Output of a DFT surrogate for known or invented materials (not calculations).

We ran ML-r2SCAN on Ti3BN (Cmcm) and found that its sunlight absorbed by an opaque piece is 47.4 %.

We ran ML-r2SCAN on La₃Fe₈Zr₃ intermetallic (#12) and found that its sunlight absorbed by an opaque piece is 40.5 %.

We ran ML-r2SCAN on EuCu₁₃ intermetallic (#226) and found that its sunlight absorbed by an opaque piece is 26.9 %.

When SrY₂Zn₂O₇ (strontium yttrium zinc oxide) (#139) is calculated with ML-r2SCAN+U, the sunlight absorbed by an opaque piece is 65.5 %.

We ran ML-r2SCAN on Pt₆Ga₅Ge (platinum gallium germanide) (#71) and found that its sunlight absorbed by an opaque piece is 36.5 %.

We ran ML-r2SCAN on SrGa5Cu9Pd2Au6 (R3m) and found that its sunlight absorbed by an opaque piece is 28.2 %.

We ran ML-r2SCAN on Sc₂InAl intermetallic (#225) and found that its sunlight absorbed by an opaque piece is 43.9 %.

We ran ML-r2SCAN on La₂Au₂Rh₃ intermetallic (#12) and found that its sunlight absorbed by an opaque piece is 42.4 %.

When Sc₂Pd₂Ge₃ (scandium palladium germanide) (#63) is calculated with ML-r2SCAN, the sunlight absorbed by an opaque piece is 48.2 %.

When PaMn₂ intermetallic (#227) is calculated with ML-r2SCAN, the sunlight absorbed by an opaque piece is 34.3 %.

We ran ML-r2SCAN on Ti8Sn3AuC4 (P3m1) and found that its sunlight absorbed by an opaque piece is 44.3 %.

We ran ML-r2SCAN on Ti5AgRu4 (P4/mmm) and found that its sunlight absorbed by an opaque piece is 43.5 %.

We ran ML-r2SCAN on V₂Mn₅As (vanadium manganese arsenide) (#55) and found that its sunlight absorbed by an opaque piece is 46.3 %.

We ran ML-r2SCAN on CaPd₃Sb₂ (calcium palladium antimonide) (#12) and found that its sunlight absorbed by an opaque piece is 43.3 %.

We ran ML-r2SCAN on Ni₂AuZn intermetallic (#11) and found that its sunlight absorbed by an opaque piece is 35.3 %.

When Nb12ZnIn3 (Pmmm) is calculated with ML-r2SCAN, the sunlight absorbed by an opaque piece is 36.6 %.

When Be₃Ni₂₀P₆ (beryllium nickel phosphide) (#225) is calculated with ML-r2SCAN, the sunlight absorbed by an opaque piece is 42.1 %.

We ran ML-r2SCAN on CeHo₂V₂InNi₁₀ (#107) and found that its sunlight absorbed by an opaque piece is 37.3 %.

When La₂V₆Mo₁₄P₃N₂₀ (#62) is calculated with ML-r2SCAN, the sunlight absorbed by an opaque piece is 48.7 %.

When Dy₄SnVN₂ (dysprosium tin vanadium nitride) (#99) is calculated with ML-r2SCAN, the sunlight absorbed by an opaque piece is 51.9 %.

We ran ML-r2SCAN on Ni12Pd2Si7 (P-6) and found that its sunlight absorbed by an opaque piece is 43.6 %.

When Ba2SrPd4Sb3 (P-4m2) is calculated with ML-r2SCAN+rVV10, the sunlight absorbed by an opaque piece is 53.5 %.

We ran ML-r2SCAN on NiRhPtSn intermetallic (#216) and found that its sunlight absorbed by an opaque piece is 43.2 %.

When KTi₄VRe intermetallic (#147) is calculated with ML-r2SCAN, the sunlight absorbed by an opaque piece is 46.6 %.